Estimated by a model fitted to DFT

{"formula": "3C-silicon carbide", "case": "Sn(i) migration, charge state 0", "xc": "ML-estimated DFT-r2SCAN", "migration barrier [eV]": 1.8}
{"formula": "α-quartz silica", "case": "Hf(i) migration, charge state +1", "xc": "ML-estimated DFT-r2SCAN", "migration barrier [eV]": 1.18}
{"formula": "corundum aluminum oxide", "case": "Bi(i) migration, charge state +5", "xc": "estimated DFT-r2SCAN", "migration barrier [eV]": 4.67}
{"formula": "monoclinic hafnia", "case": "Cu(i) migration, charge state 0", "xc": "surrogate DFT-r2SCAN", "migration barrier [eV]": 1.9}